According to ML-r2SCAN with hybrid band edges, amorphous Ga0.6Zr0.4S1.46N0.16 on 4H-SiC (remark: a learned potential made the glass; this method failed a lab check) has a conduction band discontinuity (insulator relative to the semiconductor) of 0.32 eV.
According to ML-r2SCAN with hybrid band edges, amorphous Si0.9Al0.1O1.95 on AlGaAs2 (remark: a learned potential made the glass; this method failed a lab check) has a conduction band discontinuity (insulator relative to the semiconductor) of 2.91 eV.
At the ML-r2SCAN with hybrid band edges level, amorphous Hf0.8Sm0.2O1.9 on InGaSb2 (remark: a learned potential made the glass; this method failed a lab check; 4f levels left out) shows a conduction band discontinuity (insulator relative to the semiconductor) of 2.95 eV.
According to ML-r2SCAN with hybrid band edges, 1L-WS2 covered by a-B0.8La0.2O1.5 (remark: a learned potential made the glass; this method failed a lab check) has a conduction band discontinuity (insulator relative to the semiconductor) of 3.04 eV.
At the ML-r2SCAN with hybrid band edges level, In2AsP covered by a-Y0.9Hf0.1O1.13N0.28 (remark: a learned potential made the glass; this method failed a lab check) shows a conduction band discontinuity (insulator relative to the semiconductor) of 2.37 eV.
At the ML-r2SCAN with hybrid band edges level, amorphous Ba0.6Zr0.4O1.02N0.25 on 4H-SiC (remark: a learned potential made the glass; this method failed a lab check) shows a conduction band discontinuity (insulator relative to the semiconductor) of 0.00 eV.
According to ML-r2SCAN with hybrid band edges, amorphous SmTaO4 on GaN (remark: a learned potential made the glass; this method failed a lab check; 4f levels left out) has a conduction band discontinuity (insulator relative to the semiconductor) of 1.61 eV.
At the ML-r2SCAN with hybrid band edges level, GaN covered by a-B0.5La0.5O0.91N0.39 (remark: a learned potential made the glass; this method failed a lab check) shows a conduction band discontinuity (insulator relative to the semiconductor) of 1.93 eV.
According to ML-r2SCAN with hybrid band edges, GaN covered by a-Al0.6Lu0.4O1.5 (remark: a learned potential made the glass; this method failed a lab check) has a conduction band discontinuity (insulator relative to the semiconductor) of 2.04 eV.
At the ML-r2SCAN with hybrid band edges level, GaN covered by a-Si0.6Lu0.4O1.54N0.17 (remark: a learned potential made the glass; this method failed a lab check) shows a conduction band discontinuity (insulator relative to the semiconductor) of 2.87 eV.
According to ML-r2SCAN with hybrid band edges, InGaAs2 covered by a-Pr2Zr2O7 (remark: a learned potential made the glass; this method failed a lab check; 4f levels left out) has a conduction band discontinuity (insulator relative to the semiconductor) of 2.64 eV.
At the ML-r2SCAN with hybrid band edges level, amorphous Sn0.9Ta0.1O2.05 on monolayer MoSe2 (remark: a learned potential made the glass; this method failed a lab check) shows a conduction band discontinuity (insulator relative to the semiconductor) of -1.49 eV.